Approximate values from a learned model for real and hypothetical materials.

Nb₂TiC₃ (P3̄m1) | ML-DFT-r2SCAN | DOS at the Fermi level 0.305 per eV per atom